{"compound": "GeTaTiZr", "space_group": "P-3, no. 147", "method": "ML-r²SCAN", "E_coh (SOC) [eV per atom]": 5.88}
{"compound": "Hf3Nb2V", "space_group": "Cmmm, no. 65", "method": "ML-r²SCAN", "worst-axis ρ0λ [×10⁻¹⁶ Ω m²]": 21.6}